formula; method; remark; interfacial work of separation [J m⁻²]
rhombohedral GeTe(11-20) with an orthorhombic CaTi₂O₄(001) overlayer; ML-r2SCAN+rVV10; this method failed a lab check; 1.22